formula	space group	method	E$_{onset}$ (direct absorption, α = 1/μm) [eV]
Ba2ZrGeS5	Cmc21	ML-r2SCAN shifted to the HSE06 gap	1.31
C$_{11}$H$_{17}$La$_{3}$O$_{4}$Co	P$\bar{1}$, #2	ML-r2SCAN+rVV10 shifted to the HSE06 gap	3.30
K2USn6Mo2S2O14	P3	ML-r2SCAN shifted to the HSE06 gap+SOC	2.10
AgGeF5	C2/c	ML-r2SCAN shifted to the HSE06 gap	4.87